Estimated by a model fitted to DFT

ML-HSE06 run on 4H-SiC, vanadium atom occupying a silicon lattice site adjacent to a sulfur atom occupying a silicon lattice site finished: pairing energy (positive means attraction) for S_Si^{×} + vanadium_Si′ ⇌ (S_Si-vanadium_Si)′ = 0.56 eV
estimated HSE06 run on β-Ga2O3, As_O substitution next to a Zr_Ga substitution (remark: shallow levels aren't counted) finished: E(+2/+1) − E_VBM = 2.1 eV